Surrogate-model predictions

Fm-3m YN(100) on Pm-3m Na3OCl(110) was studied in ML-r2SCAN+rVV10, where its ideal work of separation (W_sep) equals 0.8 J/m².
Within ML-r2SCAN+rVV10, a HfB12(110)/NbRh3(110) stack is found to have an ideal work of separation (W_sep) of 5.12 J/m².
Pnma NdScO3(101) on I-4 ZnGa2Se4(001) was studied in ML-r2SCAN+rVV10, where its ideal work of separation (W_sep) equals 1.74 J/m².
a TiAl(110)/Ta3B2(100) stack was studied in ML-r2SCAN+rVV10, where its ideal work of separation (W_sep) equals 4.03 J/m².
Within ML-r2SCAN+rVV10, P63/mmc C(0001) on R-3m KNdTe2(0001) (remark: this method failed a lab check: work of separation) is found to have an ideal work of separation (W_sep) of 0.24 J/m².
Within ML-r2SCAN+rVV10, a V3Sb(100)/ZrB2(10-11) stack is found to have an ideal work of separation (W_sep) of 3.67 J/m².
Pm-3m Sc3InN(111) on Fd-3m LaRh2(110) was studied in ML-r2SCAN+rVV10, where its ideal work of separation (W_sep) equals 3.52 J/m².
Within ML-r2SCAN+rVV10, a PrMg2(111)/Zn2SnO4(101) [spinel (111)] stack (remark: this method failed a lab check: work of separation) is found to have an ideal work of separation (W_sep) of 2.91 J/m².
P-3m1 Sm2O2S(01-11) on P42/nmc ZrO2(001) was studied in ML-r2SCAN+rVV10, where its ideal work of separation (W_sep) equals 1.28 J/m².
Within ML-r2SCAN+rVV10, a WN(10-10)/ilmenite-type CaSnO3(10-14) stack (remark: this method failed a lab check: work of separation) is found to have an ideal work of separation (W_sep) of 1.18 J/m².
Rh(001) on a BN(110) (zinc blende type) substrate was studied in ML-r2SCAN+rVV10 (remark: this method failed its lab check), where its separation work equals 2.5 J/m².
Within ML-r2SCAN+rVV10, Pm-3m TmIn3(100) on P63/mmc MoTe2(0001) (remark: this method failed a lab check: work of separation) is found to have an ideal work of separation (W_sep) of 0.83 J/m².
Within ML-r2SCAN+rVV10, an Ir(110)/V(100) stack is found to have an ideal work of separation (W_sep) of 6.29 J/m².
Within ML-r2SCAN+rVV10, a Ru(10-10)/BiO2(100) stack (remark: this method failed a lab check: work of separation) is found to have an ideal work of separation (W_sep) of 2.23 J/m².
Within ML-r2SCAN+rVV10, a V2B3(010)/WC(11-20) stack is found to have an ideal work of separation (W_sep) of 5.61 J/m².
Within ML-r2SCAN+rVV10, an Al(111)/MgCl2(0001) stack (remark: this method failed a lab check: work of separation) is found to have an ideal work of separation (W_sep) of 0.21 J/m².